Provenance: each value below was estimated by a machine-learned model emulating the named method, and none was calculated or measured. Some random noise has been added.

For the segregation energy (final minus initial energy as the dopant leaves the semiconductor interior for the best interface site) of substitutional aluminum on the Si site at the interface of Si(110) with an overlayer of HfGe (FeB type) (remark: an idealized interface), ML-estimated r2SCAN yields about -1.72 eV.
For the segregation energy per dopant atom of the Hf_i defect in the interfacial region of Y$_{3}$Si$_{5}$/Ge(100) (remark: an idealized interface), ML-estimated r2SCAN yields about -1.7 eV.
The ML-estimated r2SCAN functional places the segregation energy (dopant energy at the best interface site minus that inside the semiconductor) for one tantalum atom in an interstitial position located at the Ge(100)/Zr$_{0.8}$Sc$_{0.2}$O$_{1.9}$ boundary (remark: an idealized interface; a learned potential made the glass) at -5.2 eV.
Going by ML-estimated r2SCAN, the bulk-to-interface segregation energy for the zinc-on-Si substitution at the boundary between Si(110) and a film of Ta (remark: an idealized interface) should be about -2.21 eV.
Next is boron occupying one Si site at the SiGe(100) face beneath a layer of NbSi$_{2}$ (remark: an idealized interface), where ML-estimated r2SCAN puts the solute segregation energy (energy with the dopant at its preferred interface site less that with it in the semiconductor) at about -0.2 eV.
In the ML-estimated r2SCAN description of interstitial zinc at the buried interface of HfGe-covered Si(111) (remark: an idealized interface), the segregation energy (final minus initial energy as the dopant leaves the semiconductor interior for the best interface site) is -1.7 eV.
The segregation energy (best interface site versus semiconductor bulk, negative values favour pile-up) that ML-estimated r2SCAN assigns to interstitial ruthenium placed at the Sn (white tin)-on-Ge(111) interface (remark: an idealized interface) is -1.50 eV.
